| Crystal | Theory | Remark | n-type Schottky barrier height [eV] |
|---|---|---|---|
| Sc<sub>3</sub>CoC<sub>4</sub>/O-terminated diamond (111) contact | ML-r2SCAN with HSE06 band edges | this method failed a lab check | 3.8 |